Formula; Symmetry; Case; Functional; Remark; Result
film of Si₀.₆Ca₀.₄Te₁.₆ on 4H-SiC; -; -; ML-r2SCAN with hybrid band edges; "a learned potential made the glass; this method failed a lab check"; electron barrier 0.58 eV
PbTiO₃/YLuO₃ heterojunction on SrTiO₃(001); -; -; an ML model of a dielectric-dependent hybrid with spin–orbit coupling; this method failed a lab check; electron barrier from the first layer into the second 3.46 eV
hexagonal Rh₃ScB₂ (112̄0); P6/mmm; -; ML-r²SCAN; -; work function 4.35 eV
melt-quenched amorphous Ge₁₄Si₂₉Sb₂₀Se₃₇ (at.%); -; -; ML-r²SCAN; a learned potential made the glass; static dielectric constant 14.5
breathing pyrochlore Cr₄GaLiS₈; -; chromium on the gallium site (CrGa); ML-r2SCAN with HSE06 band edges; further charges may be stable; transition level above valence band (0/-1) 1.62 eV
P6/mmm ScB2(0001) on F-43m AlSb(110); -; -; ML-r2SCAN+rVV10 with HSE06 band edges; this method failed a lab check; electron barrier 0.88 eV
WSi-ended W₅Si₃ (110) (W5Si3 type) covered by Au (001); -; -; ML-r2SCAN+rVV10; this method failed a lab check; work of separation 3.44 J/m²
P; Cmce; dilute Hf solute; ML-r2SCAN+rVV10; -; heat of solution from its element -0.60 eV